Machine-learning estimates, not calculations

Within surrogate r2SCAN, substitutional S on the C sublattice diffusing with a C vacancy, q = -2 in 4H-SiC is found to have a diffusion barrier of 4.04 eV.